Properties predicted by machine learning for real and hypothetical materials (not calculations)

Calculations on Na vacancy in NaAcTeSe (R3m) with ML-HSE (remark: further charges may be stable) yield an acceptor ionization energy (0/-1) of 0.2 eV.

With ML-r²SCAN, we obtain for TaB2Mn (P4/mmm) a bare plasma frequency ω_pl of 4.2 eV.